Neither calculated nor measured, every value below is a machine-learned model's estimate of what the named method would find. Some random noise has been added.

With ML-estimated DFT (r2SCAN), the solute segregation energy (energy with the dopant at its preferred interface site less that with it in the semiconductor) for the Li_i defect at the boundary between Si(110) and a film of Nb (remark: an idealized interface) is -0.2 eV.
With ML-estimated DFT (r2SCAN), the segregation energy (energy change on moving the dopant from inside the semiconductor to its most stable interface site) for the C_i defect located at the Si(001)/NiB boundary (remark: an idealized interface) is -2.2 eV.
Q: What is the ML-estimated DFT (r2SCAN) best-site segregation energy for interstitial W where Sc₂O₃ meets Si₃Ge(001) (remark: an idealized interface; a learned potential made the glass)? A: -0.7 eV.
At the ML-estimated DFT (r2SCAN) level, the interface segregation energy (lowest-energy interface site minus semiconductor bulk site) for an interstitial Ni atom at the interface between Pt₃Si and Ge(001) (remark: an idealized interface) is -1.7 eV.
For the best-site segregation energy (interface minus semiconductor interior) for a substitutional B atom in the interfacial region of Hf₅Ge₃/Si(111) (remark: an idealized interface), the ML-estimated DFT (r2SCAN) value is -1.0 eV.
For reference, the ML-estimated DFT (r2SCAN) bulk-to-interface segregation energy for the Li_i defect at an interface site in the TaGe₂/Si(110) stack (remark: an idealized interface) is about -0.8 eV.
The ML-estimated DFT (r2SCAN) result for the segregation energy (negative when the best interface site is more stable than a site inside the semiconductor) of a single Ge atom replacing Si at the buried interface of SnO₂-covered Si(001) (remark: an idealized interface; a learned potential made the glass) is -0.2 eV.
Entry for the Rh/SiGe(001) heterointerface hosting B at an interstitial site (remark: an idealized interface): ML-estimated DFT (r2SCAN) bulk-to-interface segregation energy = -3.74 eV.
